Machine-learning estimates, not calculations

{"formula": "3C-SiC", "case": "vacancy-assisted diffusion of substitutional barium on silicon sites, neutral", "xc": "ML-DFT (r2SCAN)", "migration barrier [eV]": 5.04}